Surrogate-model predictions for real and hypothetical materials:

We ran ML-r²SCAN+U on orthorhombic B3ZnO7 (Ama2) and found that its strongest IR peak position is 1183 cm-1.
We ran ML-r²SCAN+rVV10 and r²SCAN on monoclinic Ca3La3InGa3As3S8 (P21/c) and found that its strongest IR peak position is 240 cm-1.
We ran ML-r²SCAN+rVV10 and r²SCAN on rhombohedral BaYAsPbS4 (R3m) and found that its strongest IR peak position is 199 cm-1.
We ran ML-PBEsol+U on triclinic Ba2NiAlO6 (P-1) and found that its strongest IR peak position is 479 cm-1.
We ran ML-r2SCAN on KSb3O4Cl2 (Amm2) and found that its strongest IR peak position is 376 cm-1.
When triclinic Sr9In5Cu6B6O33 (P-1) is calculated with ML-r²SCAN+U and HSE06, the strongest IR peak position is 1166 cm-1.
We ran ML-r2SCAN on cubic Ra2LuNpO6 (Fm-3m) and found that its strongest IR peak position is 479 cm-1.
We ran ML-r2SCAN on monoclinic K2AlGaTe2Se2 (Cc) and found that its strongest IR peak position is 313 cm-1.
When monoclinic niobium oxynitride (NbON) (P21/c) is calculated with ML-r2SCAN, the strongest IR peak position is 542 cm-1.
We ran ML-r2SCAN on mercury pyroantimonate pyrochlore and found that its strongest IR peak position is 556 cm-1.
When tetragonal cesium hexafluoroscandate (Cs3ScF6) (P4/mnc) is calculated with ML-r2SCAN, the strongest IR peak position is 488 cm-1.
When triclinic Zn2CdP4Pd2 (P-1) is calculated with ML-r²SCAN+rVV10 and r²SCAN, the strongest IR peak position is 332 cm-1.
When orthorhombic Mg14MnNiO16 (Pmmm) is calculated with ML-r²SCAN+U and HSE06, the strongest IR peak position is 377 cm-1.
When Cs3Sr2AlIn2O11 (P-1) is calculated with ML-r2SCAN, the strongest IR peak position is 500 cm-1.
When monoclinic Li3Co2SbO6 (C2/m) is calculated with ML-r²SCAN+U and HSE06, the strongest IR peak position is 363 cm-1.
We ran ML-r2SCAN on Na4HgTe2 (P4/mmm) and found that its strongest IR peak position is 124 cm-1.
When triclinic C4H9NO2S (P-1) is calculated with ML-r2SCAN, the strongest IR peak position is 2631 cm-1.
We ran ML-r2SCAN on tetragonal KLi2CuO2 (I4mm) and found that its strongest IR peak position is 595 cm-1.
When tetragonal Ca3Cu2O4Cl2 (I4/mmm) is calculated with ML-r²SCAN+rVV10 and HSE06, the strongest IR peak position is 466 cm-1.
When tetragonal Sr3CrSbO7 (I4mm) is calculated with ML-r²SCAN+U and HSE06, the strongest IR peak position is 431 cm-1.
We ran ML-r²SCAN and HSE06 on BaAuF6 (P-1) and found that its strongest IR peak position is 505 cm-1.
We ran ML-r2SCAN on trigonal scandium pyrogermanate (Sc2Ge2O7) (P3m1) and found that its strongest IR peak position is 649 cm-1.
We ran ML-r²SCAN+rVV10 and r²SCAN on hexagonal AgGa3Se4 (P63mc) and found that its strongest IR peak position is 223 cm-1.
When UO(VO4) (Pna21) is calculated with ML-r²SCAN+U and HSE06, the strongest IR peak position is 564 cm-1.
We ran ML-r²SCAN+U and HSE06 on orthorhombic manganese(III) metaphosphate (MnP3O9) (Pccn) and found that its strongest IR peak position is 1037 cm-1.
When BaMgAsF (P4/nmm) is calculated with ML-r2SCAN, the strongest IR peak position is 229 cm-1.
When tetragonal Cu2BeSiS4 (I-42m) is calculated with ML-r²SCAN+rVV10 and r²SCAN, the strongest IR peak position is 503 cm-1.
We ran ML-r2SCAN on orthorhombic K2CdAu4Te4 (Ibam) and found that its strongest IR peak position is 142 cm-1.
When Sc2Te3 (Cc) is calculated with ML-r²SCAN+rVV10 and r²SCAN, the strongest IR peak position is 182 cm-1.
When trigonal Sm2Sn4C3Br6O9 (P3m1) is calculated with ML-r2SCAN, the strongest IR peak position is 1724 cm-1.
When ZrOF2 (Pca21) is calculated with ML-r²SCAN+rVV10 and r²SCAN, the strongest IR peak position is 447 cm-1.
We ran ML-r²SCAN+rVV10 and r²SCAN on tetragonal Sr4As2O (I4/mmm) and found that its strongest IR peak position is 316 cm-1.